Learned estimates of DFT results:

HfH2(112) (I4/mmm) on top of LiF(100) (Fm-3m) / ML-r2SCAN+rVV10 with HSE06 band edges (remark: this method failed a lab check) / electron barrier: 4.24 eV